Estimated by a model fitted to DFT

| formula | space group | system | method | remark | transition level for -1/-3 relative to the VBM [eV] |
|---|---|---|---|---|---|
| h-BN | P63/mmc | interstitial C next to interstitial F | surrogate HSE06 | shallow levels aren't counted | 5.12 |